Estimates from a network trained on simulations for known or invented materials (not calculations):

Formula & Functional & Remark & Hole barrier from PtS$_{2}$ into GdTaO$_{4}$ [eV] \\
\hline
P-3m1 PtS2(0001) on P2/c GdTaO4(010), fit 2 & ML-r²SCAN+rVV10 with HSE06 band edges & 4f levels left out & 2.51 \\